crystal	symmetry	functional	static dielectric constant ε_0
AcWO₄Cl	P2₁/c	ML-DFT-r2SCAN	11.4
Ca2SnAs2	P21/c	ML-r²SCAN and r²SCAN+rVV10	19.2